# Predictions of a model fitted to DFT (not first-principles results)

crystal	symmetry	case	functional	remark	result
BaBi₄Mg₄Sr	P1, No. 1	Ba-on-Bi antisite, under the most favorable growth conditions for the defect	ML-r2SCAN+rVV10 with HSE06 band edges	further charges may be stable	formation energy with Fermi level in mid gap 2.6 eV
Ca₂Ge(011) (Pnma)/TiO₂(110) (P4₂/mnm)	-	-	ML-r2SCAN+rVV10 with HSE06 band edges	-	valence offset (film less substrate) 3.1 eV
SbSe₃Y	P2₁/m, No. 11	Zr atom occupying an Y lattice site, under the most favorable growth conditions for the defect	ML-r2SCAN+rVV10 with HSE06 band edges	further charges may be stable	formation energy with Fermi level in mid gap 0.5 eV
hexagonal perovskite Ba₅Nb₄O₁₅	-	neutral Nb vacancy, in the niobium-rich limit	ML-r2SCAN	-	formation energy 12.7 eV
Cs2CuNbS4	Imm2	-	ML-r2SCAN+rVV10	-	mean lattice thermal conductivity with one isotope of each element at 300 K by the Boltzmann equation in r2SCAN 0.8 W/(m K)
GaLa₆Te₅	Pm, No. 6	-	ML-r2SCAN	-	plasma frequency 2.8 eV
Ag3ScRh2O6	C2/m	-	ML-r2SCAN	-	hole mass 3.0 m_e
Ga(010) deposited on NbC(001)	-	-	ML-r2SCAN+rVV10	this method failed a lab check	work of separation 1.6 J/m²
Cl₆Cs₂HSb	Cm, No. 8	-	ML-r2SCAN+rVV10	-	hole mass 2.0 m_e
F₅PbTl	C2/c, No. 15	-	ML-r2SCAN	-	hole mass 2.1 m_e
O₅Sr₂Y₂	Pbam, No. 55	-	ML-G0W0 with spin-orbit coupling	-	estimated band gap 5.4 eV
IrO₂(110)/SnSe monolayer	-	-	ML-r2SCAN+rVV10 with HSE06 band edges	this method failed a lab check	electron barrier 0.9 eV
MgF₂(110) (P4₂/mnm)/MgAl₂Se₄(0001) (R3̄m) interface, coincidence cell 2	-	-	ML-r2SCAN+rVV10	this method failed a lab check	work of separation 0.2 J/m²
GaAsSb (Sb fraction 0.6875)/In₀.₅₆₂₅Ga₀.₄₃₇₅As₀.₅₆₂₅Sb₀.₄₃₇₅ heterojunction, coherently strained to (001)-oriented InP	-	-	ML-HSE06+SOC	this method failed a lab check	electron barrier from the first layer into the second -0.4 eV
Cd₂HgSeTe₂	Cmc2₁, No. 36	Co atom occupying a Cd lattice site	ML-r2SCAN+rVV10 with HSE06 band edges	further charges may be stable	transition level above valence band (+1/0) 0.0 eV
amorphous HfO₂ covered by largely disordered Ag₃Ru, interfacial oxygen 4.5 nm⁻²	-	-	ML-r2SCAN	a learned potential made the glass; this method failed a lab check	effective work function 5.6 eV
As₂Ba₄Se (100) surface	I4̄2d, No. 122	-	ML-r2SCAN	-	adsorption energy of H2O by r2SCAN -0.8 eV
Li₆NaSn₂ (101) surface	Pnnm, No. 58	-	ML-r2SCAN	-	surface energy 0.5 J/m2
GaCO3	Cmcm	-	ML-r2SCAN+U and HSE06	-	electronic permittivity 3.2
CsGdMg₁₆S₆Se₁₂	Cmcm, No. 63	-	ML-r2SCAN+rVV10 and PBEsol	-	static dielectric constant 10
amorphous Si₀.₆Zr₀.₂₇La₀.₁₃O₁.₅₃N₀.₂₇	-	-	ML-r2SCAN+rVV10	a learned potential made the glass	Young's modulus 95 GPa
ordered FeGe₀.₂Si₀.₈	P3̄m1, No. 164	-	ML-r2SCAN	-	shear modulus 115 GPa
CsGeS₅Ta	P1̄, No. 2	Ti atom occupying a Ta lattice site, under the most favorable growth conditions for the defect	ML-r2SCAN+rVV10 with HSE06 band edges	further charges may be stable	formation energy with Fermi level in mid gap 0.5 eV
OZr	P6̄2m, No. 189	-	ML-r2SCAN+U	-	mean linear thermal expansion at 300 K 7 ppm/K
Cd₄CsP₃	P4/mmm, No. 123	-	ML-r2SCAN	-	shear modulus 19 GPa
Al	P6₃/mmc, No. 194	single scandium impurity atom	ML-r2SCAN	-	heat of solution from its element -1.2 eV
amorphous Si₀.₆₉Hf₀.₃₁O₀.₆₅₁N₀.₈₉₉	-	-	ML-r2SCAN with HSE06's shift	a learned potential made the glass; this method failed a lab check	estimated Tauc gap 4.0 eV
InSe(0001) (P6₃/mmc)/CuInSe₂(110) (I4̄2d)	-	-	ML-r2SCAN+rVV10 with HSE06 band edges	-	valence offset (film less substrate) -0.2 eV
LiTe₃TlU (011) surface	Cmcm, No. 63	-	ML-r2SCAN	-	ionization energy 4.7 eV
AgZn on InAlAs2(001)	-	-	ML-r2SCAN	-	interface energy 0.7 J/m²
BaLiLuS₉W₃	P1̄, No. 2	N atom occupying a S lattice site, under the most favorable growth conditions for the defect	ML-r2SCAN+rVV10 with HSE06 band edges	further charges may be stable	formation energy with Fermi level in mid gap 1.0 eV
Ca₂Ni₃Pb₂RhU₂	P2₁/c, No. 14	-	ML-r2SCAN	-	formation energy -0.3 eV/atom